Estimated by a model fitted to DFT

* P63/m Ti3Se4(11-20) on P4/nmm ZrSiS(001): surrogate r²SCAN+rVV10 interfacial work of separation 0.53 J m⁻²
* film of BaPbO3(121) on MgRh2O4(110): surrogate r²SCAN+rVV10 interfacial work of separation 2.54 J m⁻²
* film of fcc Co(110) on NdMg2(111): surrogate r²SCAN+rVV10 interfacial work of separation 3.22 J m⁻²
* film of CoPt(001) on ScPt3(100): surrogate r²SCAN+rVV10 interfacial work of separation 4.05 J m⁻²
* film of GaAs(100) on KMgF3(100): surrogate r²SCAN+rVV10 interfacial work of separation 0.59 J m⁻²
* film of Cu3Au(110) on InSb(110): surrogate r²SCAN+rVV10 (remark: this method failed a lab check: work of separation) interfacial work of separation 1.73 J m⁻²
* I4/mcm Hf2Si(211) on Pm-3m TbHg(110): surrogate r²SCAN+rVV10 interfacial work of separation 2.62 J m⁻²
* R-3m HgIn(01-12) on P-3m1 TiS2(0001): surrogate r²SCAN+rVV10 (remark: this method failed a lab check: work of separation) interfacial work of separation 0.75 J m⁻²
* Fd-3m YRh2(111) on F-43m ZnS(110): surrogate r²SCAN+rVV10 (remark: this method failed a lab check: work of separation) interfacial work of separation 1.95 J m⁻²
* Pb(001) on an O-terminated PtCoO2(0001) substrate: surrogate r²SCAN+rVV10 (remark: this method has passed no lab check, and failed one on pairs that react) interfacial work of separation 2.27 J m⁻²
* film of ZrPtGe(001) on Ca(100): surrogate r²SCAN+rVV10 interfacial work of separation 2.81 J m⁻²
* film of Pa(110) on CuInSe2(110): surrogate r²SCAN+rVV10 (remark: this method failed a lab check: work of separation) interfacial work of separation 2.24 J m⁻²
* film of cubic NbN(100) on InTe(100): surrogate r²SCAN+rVV10 interfacial work of separation 1.34 J m⁻²
* film of Ti(10-10) on Ta2N(11-2-1): surrogate r²SCAN+rVV10 interfacial work of separation 4.8 J m⁻²
* film of Sc2O3(110) on GaF3(10-14): surrogate r²SCAN+rVV10 interfacial work of separation 2.13 J m⁻²
* film of SnO2(100) on K2SiF6(110): surrogate r²SCAN+rVV10 interfacial work of separation 0.34 J m⁻²